# Output of a DFT surrogate for possibly hypothetical materials

Calculations on tetragonal CoIn$_2$Te$_4$ (I$\bar{4}$2m) with ML-r²SCAN+rVV10 yield a predicted E$_{gap}$ of 0.81 eV.